None of the values below was calculated or measured; each is a machine-learned estimate of what the named method would yield. Some random noise has been added.

The short answer is that the ML-predicted r2SCAN work of adhesion (energy per area to part the interface into relaxed surfaces, leaving the impurity where the energy is lower) for Pd-ended PdCoO2(0001) (delafossite structure) covered first with Cl at a coverage of 0.57 ML and then with Au(111) (remark: not checked against measurements) is about 0.2 J/m².
We report the ML-predicted HSE06 defect-defect binding energy for a single Ba atom replacing Zr immediately neighbouring Sb on the Zr sublattice in monoclinic ZrO2 (remark: all defects neutral) as 4.42 eV.
When TiN(001) on TaN-ended ε-Fe2N-type Ta2N(-12-11) with H at 5.9 atoms per nm² where the two meet (remark: this method has passed no lab check, and failed one on pairs that react) is treated with ML-predicted r2SCAN+rVV10, the work of separation (relaxed separated slabs minus the joined interface, per unit area, with the impurity on its preferred side) is about 2.29 J/m2.
For Cr at an interstitial site held at a monovacancy with three B substituted in its first shell in germanium, the ML-predicted HSE06 interstitial trapping energy (energy before capture minus energy after, neutral charge states throughout) is 3.9 eV.
Q: What is the ML-predicted r2SCAN+rVV10 work of separation (relaxed, with the impurity staying on whichever surface gives the lower energy) for the CuAu(101)/Ni2Si(210) (Co2Si structure) stack with C impurities at 1.1e15 cm⁻² between the layers (remark: this method has passed no lab check, and failed one on pairs that react)? A: 1.6 J/m2.
Note that the ML-predicted r2SCAN segregation energy for an interstitial F atom at the interface of W (bcc) on Si(111) (remark: an idealized interface) is -1.3 eV.
When F on the As sublattice with a vacant Ga site as its nearest neighbour in In0.5Ga0.5As, with In and Ga in alternate (001) planes (the real alloy is mostly random) (remark: all defects neutral) is treated with ML-predicted HSE06, the pair binding energy is about 2.37 eV.
